Surrogate-model predictions

According to estimated r²SCAN+rVV10, monoclinic TaSe₃(10-2) grown on orthorhombic CsS(101) (remark: this method failed a lab check: work of separation) has a separation work of 0.36 J/m².